Formula, Method, Remark, n-SBH [eV]
Au2Ga3 on Ga2AsSb(001), ML-r2SCAN with HSE06 band edges, this method failed a lab check, 0.24